Estimated by a model fitted to DFT

surrogate HSE gives P on Hf's site next to interstitial Cu in HfO2 (space group Pca21) (remark: shallow levels aren't counted) a transition level above valence band (+2/0) of 3.86 eV. ML-HSE gives Ag on Si's site next to Sn on Si's site in diamond cubic Si (space group Fd-3m) a binding energy (positive if they attract) (between neutral defects) of 0.29 eV. ML-predicted HSE gives Ta on Al's site next to interstitial Ni in alpha-Al2O3 (space group R-3c) (remark: shallow levels aren't counted) a transition level above valence band (+4/+3) of 1.98 eV. ML-estimated HSE gives the complex formed by a Zr monovacancy and the Mn interstitial in ordered Hf0.5Zr0.5O2 (space group Pc) (alloy with ordered site occupancy) (remark: shallow levels aren't counted) a transition level above valence band (+3/+2) of 1.41 eV. ML-estimated HSE gives the complex formed by the Be interstitial and the F interstitial in BN (space group F-43m) (remark: shallow levels aren't counted) a transition level above valence band (+1/0) of 4.88 eV. estimated r²SCAN gives N migration by the interstitial mechanism in SiC (space group F-43m) (3C, charge -1) a migration barrier of 2.33 eV. ML-HSE gives the complex formed by a C dopant on a Ga site and a W dopant on a Ga site in wurtzite GaN a binding energy (positive if they attract) (C_Ga(+1) + W_Ga(0) + e⁻ → C_Ga–W_Ga(0)) of 1.04 eV. ML-estimated HSE gives the complex formed by a Li dopant on a Ga site and a Na dopant on a Ga site in monoclinic Ga2O3 (remark: shallow levels aren't counted) a transition level above valence band (+1/0) of 0.88 eV. surrogate HSE predicts that Be on Zn's site next to interstitial Zn in wurtzite ZnO (space group P63mc) has a binding energy (positive if they attract) (Be_Zn(0) + Zn_i(+2) → Be_Zn–Zn_i(+2)) of 0.86 eV. ML-HSE predicts that Ag on Si's site next to Mn on Hf's site in HfSiO4 (space group I41/amd) (remark: shallow levels aren't counted) has a transition level above valence band (-2/-3) of 2.94 eV. ML-estimated HSE gives the complex formed by a Ga dopant on a Zr site and the Na interstitial in monoclinic ZrO2 (remark: shallow levels aren't counted) a transition level above valence band (+2/+1) of 0.33 eV. ML-estimated HSE predicts that the complex formed by an As dopant on an O site and an As dopant on a Si site in alpha-quartz SiO2 has a binding energy (positive if they attract) (As_O(0) + As_Si(+1) → As_O–As_Si(+1)) of 1.75 eV.